ML-DFT (r2SCAN) predicts that trigonal Y2BO3N (No. 156) (remark: without LO-TO splitting) has a highest zone-center phonon of 1448 cm⁻¹.
ML-r²SCANh predicts that tetragonal CaNa2Si2O7 (No. 80) (remark: without LO-TO splitting) has a highest zone-center phonon of 1123 cm⁻¹.
ML-DFT (r2SCAN) predicts that NaGaSi3O8 (P-1) (remark: without LO-TO splitting) has a highest zone-center phonon of 1167 cm⁻¹.
ML-DFT (r2SCAN) gives cubic Sc3CaCO3 (No. 214) (remark: without LO-TO splitting) a highest zone-center phonon of 620 cm⁻¹.
ML-DFT (r2SCAN) gives trigonal Mg2PtBa6O12Cl2 (No. 164) (remark: without LO-TO splitting) a highest zone-center phonon of 768 cm⁻¹.
ML-r²SCANh predicts that Si5Se3S3O4 (Cmcm) (remark: without LO-TO splitting) has a highest zone-center phonon of 1101 cm⁻¹.
ML-r²SCAN+U predicts that Mg7NiO8 (R-3m) (remark: without LO-TO splitting) has a highest zone-center phonon of 610 cm⁻¹.
ML-r²SCAN+rVV10 predicts that monoclinic Ga3Si7As5N3 (No. 8) (remark: without LO-TO splitting) has a highest zone-center phonon of 793 cm⁻¹.
ML-DFT (r2SCAN) gives SrMg3GeN4 (P1) (remark: without LO-TO splitting) a highest zone-center phonon of 739 cm⁻¹.
ML-r²SCANh gives orthorhombic Ga2PbO4 (No. 40) (remark: without LO-TO splitting) a highest zone-center phonon of 806 cm⁻¹.
ML-r²SCAN+rVV10 gives BeAl2Se4 (P1) (remark: without LO-TO splitting) a highest zone-center phonon of 497 cm⁻¹.
ML-r²SCAN+rVV10 gives orthorhombic Sr2Si5N8 (No. 31) (remark: without LO-TO splitting) a highest zone-center phonon of 1146 cm⁻¹.
ML-DFT (r2SCAN) predicts that tetragonal MoCo7SrAs5 (No. 108) (remark: without LO-TO splitting) has a highest zone-center phonon of 328 cm⁻¹.
ML-r²SCANh predicts that tetragonal BaGeAs2 (No. 122) (remark: without LO-TO splitting) has a highest zone-center phonon of 270 cm⁻¹.
ML-DFT (r2SCAN) gives orthorhombic CuPd5 (No. 65) (remark: without LO-TO splitting) a highest zone-center phonon of 226 cm⁻¹.
ML-DFT (r2SCAN) predicts that rhombohedral trimagnesium diarsenide (No. 167) (remark: without LO-TO splitting) has a highest zone-center phonon of 314 cm⁻¹.
ML-r²SCAN+rVV10 gives CsIBr2 (Pnma) (remark: without LO-TO splitting) a highest zone-center phonon of 186 cm⁻¹.
ML-DFT (r2SCAN) predicts that tetragonal ScYO2S (No. 99) (remark: without LO-TO splitting) has a highest zone-center phonon of 563 cm⁻¹.
ML-DFT (r2SCAN) gives monoclinic Be4Sr3Si4B4O21 (No. 4) (remark: without LO-TO splitting) a highest zone-center phonon of 1252 cm⁻¹.
ML-DFT (r2SCAN) predicts that orthorhombic Pd3Zn3V2Nb16 (No. 23) (remark: without LO-TO splitting) has a highest zone-center phonon of 304 cm⁻¹.
ML-DFT (r2SCAN) predicts that monoclinic metaboric acid (No. 5) (remark: without LO-TO splitting) has a highest zone-center phonon of 3158 cm⁻¹.
ML-DFT (r2SCAN) gives monoclinic Fe2Te3S (No. 6) (remark: without LO-TO splitting) a highest zone-center phonon of 316 cm⁻¹.
ML-DFT (r2SCAN) predicts that triclinic Mo2SmKO8 (No. 2) (remark: without LO-TO splitting) has a highest zone-center phonon of 953 cm⁻¹.
ML-r²SCANh gives orthorhombic Ta2Sr3O5N2 (No. 36) (remark: without LO-TO splitting) a highest zone-center phonon of 1001 cm⁻¹.
ML-DFT (r2SCAN) gives cubic CuP3 (No. 204) (remark: without LO-TO splitting) a highest zone-center phonon of 458 cm⁻¹.
ML-r²SCAN+rVV10 predicts that monoclinic MnCu2Te3 (No. 9) (remark: without LO-TO splitting) has a highest zone-center phonon of 207 cm⁻¹.
ML-DFT (r2SCAN) gives rhombohedral TlSO3Cl (No. 166) (remark: without LO-TO splitting) a highest zone-center phonon of 1197 cm⁻¹.
ML-DFT (r2SCAN) predicts that Ba2CuTe3 (Cmcm) (remark: without LO-TO splitting) has a highest zone-center phonon of 167 cm⁻¹.
ML-DFT (r2SCAN) predicts that CuCd2MnS4 (I-42m) (remark: without LO-TO splitting) has a highest zone-center phonon of 312 cm⁻¹.
ML-DFT (r2SCAN) predicts that monoclinic Fe6CN2 (No. 12) (remark: without LO-TO splitting) has a highest zone-center phonon of 717 cm⁻¹.
ML-r²SCAN+rVV10 predicts that cubic PmSe (No. 225) (remark: without LO-TO splitting) has a highest zone-center phonon of 177 cm⁻¹.
ML-DFT (r2SCAN) predicts that orthorhombic gadolinium orthoaluminate (No. 62) (remark: without LO-TO splitting) has a highest zone-center phonon of 738 cm⁻¹.